Rough figures, taken from calculations and perturbed at random

anatase TiO2 (I41/amd), Mg_Ti substitutional defect next to one Mg atom in place of a host Ti atom by approximate HSE06 (remark: the host may rearrange around Mg_Ti–Mg_Ti(0)) -> binding energy (positive if they attract) (Mg_Ti(0) + Mg_Ti(0) → Mg_Ti–Mg_Ti(0)) 0.96 eV
α-GaN, interstitial Ga atom immediately neighbouring P at a site normally held by N by approximate HSE06 -> Fermi-level-dependent binding energy at the valence band's top 0.82 eV
bulk 2H-MoS2, Nb on Mo's site next to O on S's site by approximate HSE06 -> neutral binding energy -0.03 eV
monoclinic ZrO2 (P21/c), one F atom in place of a host O atom and N on the O sublattice on neighbouring sites by approximate HSE06 (remark: F_O–N_O(+6) may not be converged) -> binding energy (attraction positive) for F_O(+1) + N_O(+5) → F_O–N_O(+6) -0.57 eV
crystalline InGaZnO4, with Ga and Zn ordered in rows, one Sn atom in place of a host Ga atom immediately neighbouring the Sn-on-In substitution by approximate HSE06 -> fixed-charge binding energy (q = +2) -0.63 eV
bixbyite Y2O3, Hf on Y's site next to Hf on Y's site by approximate HSE06 -> binding energy of the pair in charge state +1 0.18 eV
4H-SiC (P63mc), S at a C site beside O substituting for C by approximate HSE06 -> association energy for O_C(0) + S_C(+1) → O_C–S_C(+1) 1.06 eV
alpha-quartz SiO2, B_Si-C_O complex by approximate HSE06 -> binding energy of the pair in charge state 0 3.22 eV
C (Fd-3m), P_C-V_C complex by approximate HSE06 -> binding energy (positive if they attract) (P_C(+1) + v_C(0) → P_C–v_C(+1)) 3.42 eV
zircon (ZrSiO4), F at a site normally held by O with one F atom in place of a host O atom as its nearest neighbour by approximate HSE06 (remark: F_O–F_O(0) has rearranged away from the named sites; the host may rearrange around F_O–F_O(0); the host may rearrange around F_O(-1)) -> pair binding energy (F_O(-1) + F_O(+1) → F_O–F_O(0)) 1.09 eV
tetragonal GeO2, Si atom occupying a Ge site paired with a V_O vacancy by approximate HSE06 -> energy gain upon Si_Ge(0) + v_O(+2) → Si_Ge–v_O(+2) 0.6 eV
baddeleyite-type HfO2, nearest-neighbor pair of Lu in place of one Hf atom and substitutional Ca on the Hf sublattice by approximate HSE06 (remark: the host may rearrange around Ca_Hf–Lu_Hf(+2); the host may rearrange around Ca_Hf(0)) -> binding energy (positive if they attract) (Ca_Hf(0) + Lu_Hf(+1) + h⁺ → Ca_Hf–Lu_Hf(+2)) 0.88 eV
hafnon (HfSiO4), B on Si's site next to Si on Hf's site by approximate HSE06 -> fixed-charge binding energy for B_Si(0) + Si_Hf(0) → B_Si–Si_Hf(0) 1.28 eV
Hf0.5Zr0.5O2 in hafnia's polar orthorhombic form, with Hf and Zr in alternate (001) planes, W at a site normally held by Hf next to the Sr-on-Hf substitution by approximate HSE06 -> stabilization energy of the pair in Sr_Hf(-2) + W_Hf(+2) → Sr_Hf–W_Hf(0) 0.7 eV
bromellite (BeO), 1NN complex of Li at a site normally held by Be with Li substituting for Be by approximate HSE06 -> binding energy (positive if they attract) (Li_Be(0) + Li_Be(0) → Li_Be–Li_Be(0)) 0.09 eV
alpha-Al2O3, single O vacancy in the first coordination shell of a vacancy left by a missing O atom by approximate HSE06 -> binding energy (positive if they attract) (v_O(-2) + v_O(0) → v_O–v_O(-2)) 1.82 eV
hexagonal La2O3, N substituting for O beside Al on the La site by approximate HSE06 -> neutral binding energy 0.28 eV
cubic Sc2O3 (Ia-3), F_O-H_i pair by approximate HSE06 -> binding energy (positive if they attract) (Fermi level at the conduction band's bottom) -0.48 eV
β-Ga2O3 (C2/m), Si on the Ga sublattice as a nearest neighbour of one Cl atom in place of a host O atom by approximate HSE06 -> binding energy (Fermi level at the host's own trapped hole's level) -1.22 eV
wurtzite AlN (P63mc), S_N-Zr_Al complex by approximate HSE06 -> fixed-charge binding energy for S_N(+1) + Zr_Al(-1) → S_N–Zr_Al(0) 0.88 eV
tetragonal SrTiO3 (I4/mcm), F_O-Na_Sr complex by approximate HSE06 (remark: sensitive to the host's soft mode; the perfect host can distort, which the reference lacks) -> fixed-charge binding energy for F_O(+1) + Na_Sr(-1) → F_O–Na_Sr(0) 0.08 eV
CuAu-I ordered InGaAs2, complex of substitutional Zn on the Ga site and an empty As lattice site at nearest-neighbour separation, an ordered alloy by approximate HSE06 -> neutral-state association energy 1.02 eV
zinc-blende AlAs, O at a site normally held by As and C occupying one As site side by side by approximate HSE06 -> energy lowering upon pairing, C_As(-1) + O_As(+1) → C_As–O_As(0) 0.53 eV
beta-Si3N4 (P63/m), aluminum on the silicon site paired with silicon at a nitrogen site by approximate HSE06 -> binding energy for E_F pinned at mid-gap -0.15 eV
cuprite (Cu2O), V_O-H_i complex by approximate HSE06 -> binding energy of the neutral pair 0.18 eV
zinc-blende GaP, Mg substituting for Ga with substitutional Si on the Ga site as its nearest neighbour by approximate HSE06 -> Fermi-level-dependent binding energy at the valence band's top 0.85 eV
GaSb-I, complex of a missing antimony atom and a hydrogen interstitial by approximate HSE06 (remark: v_Sb–H_i can rearrange into a lower defect; v_Sb(-1) can rearrange into a lower defect; v_Sb can rearrange into a lower defect) -> stabilization energy of the pair in v_Sb(-1) + H_i(+1) → v_Sb–H_i(0) 1.75 eV